Estimates for ideal, clean interfaces

compound, method, remark, W_sep [J m-2]
Ti (0001) (P6_3/mmc) on Ge (111) (Fd-3m), ML-r2SCAN+rVV10, this method failed a lab check: work of separation, 3.22
Cu (001) on top of Re-terminated ReB2 (0001) (rhenium diboride type), ML-r2SCAN+rVV10, "this method has passed no lab check, and failed one on pairs that react", 4.4
Ag (110) (Fm-3m) on Bi (01-12) (R-3m), ML-r2SCAN+rVV10, -, 1.25
TiAl3 (001) (I4/mmm) on BaAl2O4 (0001) (P6_322), ML-r2SCAN+rVV10, this method failed a lab check: work of separation, 1.58
TiW (100) (Fd-3m) [bcc (100)] on CeO2 (110) (Fm-3m), ML-r2SCAN+rVV10, this method failed a lab check: work of separation, 2.94
PtAl (100) (P2_13) on TiAl (101) (P4/mmm), ML-r2SCAN+rVV10, -, 3.45
RbLuSe2 (10-14) (R-3m) on SnS (100) (Pnma), ML-r2SCAN+rVV10, -, 0.41
Cu3Au (111) (Pm-3m) on LaZn (100) (Pm-3m), ML-r2SCAN+rVV10, -, 2.53
HoMg (110) (Pm-3m) on Cu (110) (Fm-3m), ML-r2SCAN+rVV10, -, 2.89
P-3m1 Zr5Te6(11-20) on Fd-3m Ge(111), ML-r2SCAN+rVV10, this method failed a lab check: work of separation, 1.64
ZrRu (110) (Pm-3m) on Ho2O2Se (0001) (P-3m1), ML-r2SCAN+rVV10, this method failed a lab check: work of separation, 2.03
Fm-3m Ag(100) on I41md NbAs(001), ML-r2SCAN+rVV10, -, 2.74
Au (111) (Fm-3m) on Co2MnAl (111) (Fm-3m), ML-r2SCAN+rVV10, -, 3.26
TaC (100) (Fm-3m) on NbRh3 (110) (Pm-3m), ML-r2SCAN+rVV10, -, 3.36
Fm-3m Rh(111) on I4/mmm TiH2(101), ML-r2SCAN+rVV10, -, 3.74
Sr2Ge (100) (Pnma) on CuBS2 (101) (I-42d), ML-r2SCAN+rVV10, -, 1.82